Values estimated by a neural network for known or invented materials (not simulated directly):

According to ML-r2SCAN+rVV10, LiSc(CN₂)₂ [Pbcn, No. 60] has an incompressibility of 76 GPa.
According to ML-DFT (r2SCAN), Sc₄BAl₃ [C2/m, No. 12] has an incompressibility of 82 GPa.
According to ML-DFT (r2SCAN), NdCo2Al [Ima2] has an incompressibility of 89 GPa.
According to ML-DFT (r2SCAN), La24YIn7O48 [Cm] has an incompressibility of 122 GPa.
At the ML-DFT-PBEsol level, HfTa₄P₄ [I4/m, No. 87] shows an incompressibility of 177 GPa.
At the ML-DFT (r2SCAN) level, O₄Ca [Pm-3m, No. 221] shows an incompressibility of 50.7 GPa.
At the ML-DFT (r2SCAN) level, Ba₂Cu₂TeSF₂ [P4mm, No. 99] shows an incompressibility of 56 GPa.
According to ML-r2SCAN+rVV10, silver tetrachlorogallate [P-42c, No. 112] has an incompressibility of 14.1 GPa.